Values estimated by a neural network for known or invented materials:

We ran ML-r2SCAN meta-GGA on the La-In-Au compound La5In2Au5 (C2/m) and found that its ε2^inter(1.5 eV) is 22.3.
When Sr2CdTcO6 (I4/mmm) is calculated with ML-r2SCAN meta-GGA, the ε2^inter(1.5 eV) is 0.471.